Rough figures, taken from calculations and perturbed at random

## alpha-Al2O3 (R-3c), one Ca atom in place of a host Al atom with La occupying one Al site as its nearest neighbour
approximate HSE06 results
remark: the host may rearrange around Ca_Al–La_Al(+1)
depth of the +1/0 level below the CBM: 7.86 eV